These calculated values have been blurred a little, so none is exact.

The energy barrier for three-dimensional migration that approximate hybrid DFT (HSE06) assigns to interstitial Br diffusion in zinc-blende gallium phosphide (q = -1) (remark: The lowest form's or the saddle's largest moves, in the smaller cell and then in HSE06, add up to over 0.8 Å, so HSE06's value is less sure) is about 1.21 eV.
Entry for Pn-3m Cu2O(110) on R3m GeTe(11-20): approximate r²SCAN+rVV10 with HSE06 band edges conduction-band edge of Cu2O above that of GeTe = 0.89 eV.
In this work, the conduction-band edge of BaSe above that of BaTiF6 for Fm-3m BaSe(100) on R-3m BaTiF6(10-10) at the approximate r²SCAN+rVV10 with HSE06 band edges level is about 1.81 eV.
[approximate PBE0] The association energy (positive = bound) for (Si_Hf-V_O)¹⁻ from Si_Hf¹⁻ + V_O⁰ for Hf-site Si next to an O monovacancy in monoclinic HfZrO4 (HZO) (Pc, long-range-ordered alloy) is 0.9 eV.
As for O-site F next to an O monovacancy in theta-alumina (C2/m), the association energy (positive = bound) for (F_O-V_O)¹⁺ from F_O¹⁺ + V_O⁰ with approximate hybrid DFT (HSE06) comes out at 0.1 eV.
Applied to Al-site Ga in θ-alumina (C2/m) (remark: at or just beyond a band edge in HSE06), approximate hybrid DFT (HSE06) gives the (0/1-) thermodynamic transition level below the conduction band edge as -0.51 eV.
This section concerns cubic TiN(100) covered by hexagonal VB2(10-12), whose W_sep in approximate r²SCAN+rVV10 is about 3.35 J/m².
When the chlorine interstitial at the interface between In0.5Al0.5As and the In0.5Ga0.5As(001) substrate (impurity sheet density 1.44×10¹⁴ cm⁻²) is treated with approximate hybrid DFT (HSE06), the band offset shift (In0.5Al0.5As − In0.5Ga0.5As) is -0.1 eV.
Entry for Zn-site Al next to an O interstitial in monoclinic InGaZnO4 (IGZO) (P2/m, long-range-ordered alloy): approximate hybrid DFT (HSE06) metastable (1+/0) thermodynamic transition level below the conduction band edge = about 0.47 eV.
In approximate hybrid DFT (HSE06), the metastable (1+/0) thermodynamic transition level below the conduction band edge associated with Si-site As next to Si-site Zr in quartz (silica) (P3221) is 3.38 eV.
The (0/1-) thermodynamic transition level above the valence band edge obtained with approximate DFT (r2SCAN) for a Ga monovacancy next to H in an interstitial position in zinc-blende gallium phosphide is about 0.4 eV.
In the approximate DFT (r2SCAN) description of diffusion of Ti-site Co via Ti vacancies in rock-salt titanium carbide (remark: The search reached its limit of time before it had tried every likely hop, so a lower path is likelier than usual; The C atoms round a vacancy of Ti can bond to each other in many ways, of which a search meets only some), the energy barrier for three-dimensional migration is 6.29 eV.
What does approximate HSE06 + SOC give for the conduction-band edge of Al0.5625Ga0.4375N above that of GaN of the GaN–AlxGa1−xN (x = 0.5625) heterointerface (substrate: GaN(0001))? 0.84 eV.
Density functional theory with approximate r²SCAN (VASP, relaxed, spin orbit: False) puts the electron barrier height shift for silicon contacted by amorphous Ti0.50Si0.50 (sample 11) with In in place of Si at site 1 of plane 3 (4 neighboring Si atoms) at about 0.16 eV.
